Estimates, from a fitted model

Columns: ML-estimated heat of formation [eV per atom]; ML-estimated volume per atom [Å³/atom]; ML-estimated highest optical phonon frequency [cm⁻¹]
Co5Si3 (I4/mcm): -0.44, 11.11, 439
Y1.96Sc0.04O3B6: -1.84, 10.23, 1204
CdDy2N3: -1.21, 14.82, 563
Na2YbO2: -2.35, 14.47, 369
V2As: -0.52, 14.05, 340
Ir0.8918C0.0182Se2: -0.38, 19.32, 312
Cl3GdINa: -2.20, 29.5, 254
La0.8Co0.2Ni4.1Mn0.91: -0.24, 14.35, 291
RhH4Rh3: 0.03, 8.08, 705
CeClS: -2.59, 24.4, 278
Sc2MnN3: -1.63, 10.74, 618
Hf2Ir: -0.78, 19.42, 183
La0.9Sm0.1CoO2.992: -2.59, 11.20, 679
SrMgAl4O8: -3.42, 12.38, 928
NiGa2Te4: -0.40, 27.2, 247
KLiO (C2/m, monoclinic): -1.64, 14.99, 522